## Na2PdF6 (No. 164)
ML-r2SCAN results
hole mass: 6 m_e

## Ag2Mn3O7 (No. 2)
ML-r2SCAN+U results
hole mass: 4 m_e

## SrBe2As2Br6F20 (No. 2)
ML-r2SCAN+rVV10 results
hole mass: 16 m_e

## ScBr2Cl (No. 12)
ML-r2SCAN+rVV10 results
hole mass: 1.4 m_e

## Rb2Ti3O8 (No. 1)
ML-r2SCAN+U results
hole mass: 11 m_e

## P8H14Br2N2O2 (No. 14)
ML-r2SCAN+rVV10 results
hole mass: 3.0 m_e

## K2TlNpO5 (No. 71)
ML-r2SCAN results
hole mass: 2.8 m_e

## NaNi2Se3 (No. 164)
ML-r2SCAN+rVV10 results
hole mass: 1.6 m_e

## N8H16Cl2O2Mn (No. 15)
ML-r2SCAN+rVV10 results
hole mass: 20 m_e

## Li6In4B9N15 (P-3)
ML-HSE06 with spin-orbit coupling where it matters, averaged at 300 K, over all directions results
mean hole mass in HSE06: 1.4 mₑ

## K2NaCrCl6 (No. 225)
ML-r2SCAN+U+rVV10 results
hole mass: 2.7 m_e

## DyEuWO6 (No. 163)
ML-r2SCAN results
hole mass: 4 m_e

## RbZnCl3 (No. 62)
ML-r2SCAN+rVV10 results
hole mass: 4 m_e

## Y3Al2CoTe8 (R3c)
ML-r2SCAN results
hole mass: 1.5 m_e

## C4H6O6Cr (No. 14)
ML-r2SCAN+rVV10 results
hole mass: 22 m_e

## Rb2HfCl6 (No. 40)
ML-r2SCAN results
hole mass: 3.0 m_e

## TcH8As4O16 (No. 15)
ML-r2SCAN+U results
hole mass: 22 m_e

## Er2AlS3O2 (No. 148)
ML-r2SCAN results
hole mass: 1.5 m_e

## BaSrIn2F10 (No. 11)
ML-r2SCAN results
hole mass: 11 m_e

## Sr2MnGeO6 (No. 14)
ML-r2SCAN+U results
hole mass: 2.0 m_e

## Ni(IO3)2·4H2O (P21/c)
ML-r2SCAN+rVV10 results
hole mass: 10 m_e

## AcFe3Ni2Br9Cl7 (No. 1)
ML-r2SCAN+U+rVV10 results
hole mass: 5 m_e

## (NH4)2H2P2O6 (No. 56)
ML-r2SCAN+rVV10 results
hole mass: 6 m_e

## KNaEuPaO5 (No. 129)
ML-r2SCAN results
hole mass: 4 m_e